# Surrogate-model predictions for possibly hypothetical materials

[ML-r²SCAN+rVV10] InW3Re3S8 [R3] (remark: without LO-TO splitting): highest Γ-point phonon frequency = 441 cm^-1
[ML-HSE06 hybrid DFT] germanium(IV) oxide [#20], nitrogen at the oxygen position (N_O) (remark: further charges may be stable): donor level (1+/0) above Ev = 1.30 eV
[ML-r²SCAN+rVV10] GdZn2As2Cl [#15]: estimated band-gap energy = 1.12 eV
[ML-HSE06 hybrid DFT] C13H11BrN2O [#2]: estimated band-gap energy = 3.62 eV
[ML-r2SCAN meta-GGA] AuCo8 [#139]: estimated band-gap energy = 0.00 eV
[ML-HSE06 hybrid DFT] ordered Ga0.25Al0.75N [#215], silicon at the gallium position (Si_Ga) (remark: further charges may be stable): donor level (1+/0) above Ev = 4.59 eV
[ML-r²SCAN+U] pyrochlore Ni2Hg2OF6, temperature: 300 K: isotopically pure κph = 3.17 W/(m·K)
[ML-r2SCAN meta-GGA] NbCs3Te4 [#62], neutral tellurium vacancy (V_Te), Te-rich: defect formation enthalpy ΔHf = 3.04 eV
[ML-r²SCAN+rVV10] GaSr3Sb3 (111) surface [#64]: E_vac − E_VBM = 3.50 eV
[ML-r2SCAN meta-GGA] Tb14Ca7BaS37 [#227], temperature: 300 K: isotopically pure κph = 1.87 W/(m·K)
[ML-r²SCAN+rVV10] Ge–Sb–Te–S glass (6 at.% Ge, 18 at.% Sb, 33 at.% Te and 43 at.% S) (remark: a learned potential made the glass): formation energy per atom = -0.07 eV/atom
[ML-r²SCAN, quasi-harmonic to first order] cadmium orthosilicate [#148]: r2SCAN-calculated average linear thermal expansivity at room temperature = 0.7 ppm/°C